Estimates, from a fitted model

# ML-estimated cell parameter a [Å]; ML-estimated volume per atom [Å³]; ML-estimated formation enthalpy [eV/atom]; ML-estimated bulk modulus K [GPa]; ML-estimated highest optical mode frequency [cm⁻¹]
CdCu1.06In1.94Se4 (F-43m) 5.956 26.2 -0.58 52 208
Fe2O9Ti3 (P63/m) 5.672 11.23 -2.7 170 796
Cs2F6LiPd (Fm-3m) 8.20 16.74 -2.5 33.1 538
Ga6Tb (Pm-3m) 5.085 19.12 -0.35 70 255
Ti1.9V1.1AlC2 (P63/mmc) 3.022 12.01 -0.75 175 679
O6SeZn3 (P3121) 8.48 12.62 -1.5 83 892
Co2Fe15Pr2 (R-3m) 7.28 14.02 -0.01 115 328
B15K7Nd2O30Sr (R32) 12.50 13.94 -2.8 39.2 1468
Ca0.75Eu0.25Si2Rh2 (I4/mmm) 5.251 16.69 -1.0 131 434
Ga3N6NaSr4 (Im-3m) 7.66 15.60 -0.78 94 697
Cu0.88Zn0.12Cr2Se4 (Fd-3m) 10.76 19.90 -0.63 79 290
Cu2Ru2O7 (Fd-3m) 8.39 10.44 -0.9 191 683
LiCo0.97Al0.03O2 (R-3m) 2.772 8.13 -1.8 164 610
Gd0.42Y0.58Ni3 (R-3m) 4.912 14.64 -0.37 130 285
AgCl4Yb (P-6) 8.45 24.7 -1.9 30.3 278
Mg3Au7 (P-3) 5.407 17.12 -0.41 110 230
Mg0.92Fe0.08O (Fm-3m) 4.937 9.50 -3.0 165 521
ILaPd (P-62m) 5.881 30.5 -1.2 37.0 174
Br2Gd2Rb (R-3m) 4.535 33.5 -1.5 24.1 152
GaOsSc (P63/mmc) 4.957 16.45 -0.58 163 299
KMgSc (P-62m) 6.86 35.6 0.01 17.9 260
AsCeCoO (P4/nmm) 3.970 16.83 -2.0 98 449
O2Sc2Se (P-3m1) 3.623 14.37 -3.3 129 512
Pt0.99Rh0.01P2 (Pa-3) 5.810 15.32 -0.77 244 497